Q: What does ML-HSE give for C15H17ClNiN2O2 (P-1, no. 2)?
A: The predicted min. direct gap is 3.44 eV.

Q: What does ML-HSE give for Hg2PbSiP4 (I-4, no. 82)?
A: The predicted min. direct gap is 0.54 eV.

Q: What does ML-r²SCAN give for Gd3(BiO3)S3 (P-1, no. 2)?
A: The predicted min. direct gap is 2.25 eV.

Q: What does ML-HSE give for Rb2ZrTe3O12 (R-3m)?
A: The predicted min. direct gap is 3.93 eV.

Q: What does ML-r²SCAN give for ScGaTiO5 (C2/m, no. 12)?
A: The predicted min. direct gap is 3.34 eV.

Q: What does ML-GW (G0W0@r²SCAN) give for BiAsSe3 (R3m, no. 160)?
A: The predicted min. direct gap is 0.77 eV.

Task: estimate the ML-r²SCAN result for MgHF (Pmn21).
Answer: predicted min. direct gap 5.61 eV

Task: estimate the ML-r²SCAN+rVV10 result for C11H15Nb3Pd4S (P-1, no. 2).
Answer: predicted min. direct gap 1.20 eV

Task: estimate the ML-HSEsol result for ScInN2 (Pna2_1, no. 33).
Answer: predicted min. direct gap 3.08 eV

Q: What does ML-HSE give for AgAl5Te8 (F-43m, no. 216)?
A: The predicted min. direct gap is 0.81 eV.

Q: What does ML-r²SCAN+rVV10 give for SmNi2ScS5 (Cm, no. 8) (remark: 4f levels left out)?
A: The predicted min. direct gap is 0.69 eV.

Q: What does ML-HSE give for SbRuS (Pc)?
A: The predicted min. direct gap is 1.57 eV.